# Learned estimates of DFT results for materials that may not exist

With ML-hybrid DFT (HSE06), we obtain for substitutional F on the O site (F_O) in Li2O2 (C2/m, monoclinic) (remark: further charges may be stable) a (+/0) defect level above the top of the valence band of 0.9 eV.
With ML-r2SCAN+U, we obtain for a neutral O vacancy defect (Vac_O) in Ba3NbCuAsO9 (P212121, orthorhombic) (O-rich conditions) a ΔE_f of 2.4 eV.
With ML-r2SCAN+rVV10 with HSE06 band edges, we obtain for CaCd2As2(10-11) on TlBr(110), fit 2 a VBO (CaCd2As2 relative to TlBr) of 1.7 eV.
Calculations on the Ga0.5In0.5As/Al0.5625Ga0.4375As0.4375Sb0.5625 heterojunction, pseudomorphic on InP(001) with ML-HSE06 + SOC (remark: this method failed a lab check) yield a CBO (Al0.5625Ga0.4375As0.4375Sb0.5625 relative to In0.5Ga0.5As) of 1.0 eV.
With ML-DFT (r2SCAN), we obtain for Y4GaAlO (Cmcm, orthorhombic) a Drude plasma frequency of 1.3 eV.
Calculations on Al0.6875Ga0.3125As/AlAs0.6875P0.0625Sb0.25 on GaAs(001) with ML-HSE06 + SOC (remark: this method failed a lab check) yield a VBO (Al0.6875Ga0.3125As relative to AlAs0.6875P0.0625Sb0.25) of -0.3 eV.
With ML-DFT (r2SCAN), we obtain for Ni2Ru2Si (P3m1, trigonal) a resistivity ρ at 300 K of 34 μΩ cm.
Calculations on a neutral W vacancy defect (Vac_W) in Be3WN4 (Pmn21, orthorhombic) (W-rich conditions) with ML-DFT (r2SCAN) yield a ΔE_f of 9.1 eV.